# Approximate values from a learned model for real and hypothetical materials (not first-principles results)

Compound & Symmetry & System & Theory & Remark & Result \\
\hline
Pd$_{2}$Sc$_{3}$Zr & P4/mmm & - & ML-DFT (PBEsol) & - & estimated bandgap energy 0.00 eV \\
amorphous B88Si12 oxide & - & - & ML-r2SCAN meta-GGA & a learned potential made the glass & static relative permittivity ε$_{r}$ 3.64 \\
LaGe2 & I41/amd & (101) surface & ML-r2SCAN meta-GGA & - & work function 2.81 eV \\
Ir$_{2}$Ni$_{2}$Rh & Cm & - & ML-r2SCAN+rVV10 & - & shear modulus G 145 GPa \\
Ga$_{2}$MgSb$_{2}$ & R-3m & (10-14) slab & ML-r2SCAN meta-GGA & - & work function 4.16 eV \\
Ag(100) (Fm-3m)/LaVO$_{4}$(010) (P2$_{1}$/c) interface & - & - & ML-r2SCAN+rVV10 with HSE06 band edges & this method failed a lab check & electron barrier height 0.79 eV \\
GaPuSiTe & P-6m2 & - & ML-HSE06 hybrid DFT & - & estimated bandgap energy 0.00 eV \\
SiC$_{2}$N$_{4}$(110) (Pn-3m)/C(100) (Fd-3m) heterointerface & - & - & ML-r2SCAN+rVV10 with HSE06 band edges & - & valence-band edge of the film above that of the substrate -0.70 eV \\
Cd2TiO4 & Pnma & - & ML-r2SCAN meta-GGA & - & shear modulus G 31.0 GPa \\
B$_{2}$CaRu$_{3}$ & C2/m & (110) slab & ML-r2SCAN meta-GGA & - & surface energy 1.91 J/m2 \\
AsCdPSi & Cc & (010) slab & ML-r2SCAN+rVV10 & - & valence band maximum below the vacuum level 5.58 eV \\
Cd$_{2}$O$_{4}$Zr & Pbam & - & ML-r2SCAN, quasi-harmonic to first order & - & r²SCAN orientation-averaged coefficient of linear thermal expansion at 300 K 9.1 ppm/K \\